C6H18SSi2 (C2/c) was studied in ML-r²SCAN+rVV10, where its predicted Eg equals 4.92 eV. Within ML-r²SCAN+rVV10, Bi2 Ge1 Mg4 (I-42d) is found to have a predicted Eg of 0.00 eV.